Neural-network predictions

Task: estimate the ML-HSE06 hybrid DFT result for Sn5BiH3O3 (Fmm2).
Answer: estimated direct gap Eg^dir 1.52 eV